Rough figures, taken from calculations and perturbed at random

| compound | space group | case | functional | transition level (-/+) above E<sub>v</sub> [eV] |
|---|---|---|---|---|
| HfO<sub>2</sub> | Pca2<sub>1</sub> | Si<sub>Hf</sub>–Ta<sub>Hf</sub> center | approximate HSE06 | 4.75 |